Machine-learning estimates, not calculations

Crystal; Functional; Work of separation [J/m²]
Ta2C (01-11)/Ag (111) stack; ML-estimated r2SCAN+rVV10; 2.45